# Output of a DFT surrogate for real and hypothetical materials

| Compound | Method | Barrier height ΦBn [eV] |
|---|---|---|
| B-type pentoxide-type Ta₂O₅(100)–Fe(110) interface | ML-r²SCAN+rVV10 with HSE06 band edges | 1.04 |
| scheelite-type PbWO₄(001)–Sn(100) interface | ML-r²SCAN+rVV10 with HSE06 band edges | 1.13 |
| Au(111) on AlPO4(10−12) (berlinite structure) | ML-r²SCAN+rVV10 with HSE06 band edges | 3.43 |
| olivine-type Mg₂SiO₄(100)–Fe(110) interface | ML-r²SCAN+rVV10 with HSE06 band edges | 3.05 |
| rhombohedral oxyfluoride-type YOF(0001)–Ni(111) interface | ML-r²SCAN+rVV10 with HSE06 band edges | 3.14 |
| scheelite-type LiYF₄(101)–CuAu(101) interface | ML-r²SCAN+rVV10 with HSE06 band edges | 4.54 |
| fluorite-type CaF₂(111)–Tl(0001) interface | ML-r²SCAN+rVV10 with HSE06 band edges | 3.21 |
| bixbyite-type Sc₂O₃(110)–Cu₃Au(111) interface | ML-r²SCAN+rVV10 with HSE06 band edges | 2.53 |
| Hf-terminated orthorhombic perovskite-type SrHfO₃(101)–Pb(001) interface | ML-r²SCAN+rVV10 with HSE06 band edges | 2.58 |
| spinel-type MgGa₂O₄(001)–Ba(110) interface | ML-r²SCAN+rVV10 with HSE06 band edges | 0.24 |
| Zr-terminated orthorhombic perovskite-type SrZrO₃(101)–Pb(111) interface | ML-r²SCAN+rVV10 with HSE06 band edges | 1.97 |
| rhombohedral trifluoride-type AlF₃(011̄2)–Bi(0001) interface | ML-r²SCAN+rVV10 with HSE06 band edges | 1.71 |
| Au(001) on LiF(001) (rock salt structure) | ML-r²SCAN+rVV10 with HSE06 band edges | 6.55 |
| zircon-type YVO₄(110)–Pd(111) interface | ML-r²SCAN+rVV10 with HSE06 band edges | 0.76 |
| B-type pentoxide-type Ta₂O₅(100)–Zn(0001) interface | ML-r²SCAN+rVV10 with HSE06 band edges | 0.41 |
| Ga(010) on K-ended KMgF3(001) (cubic perovskite structure) | ML-r²SCAN+rVV10 with HSE06 band edges | 5.61 |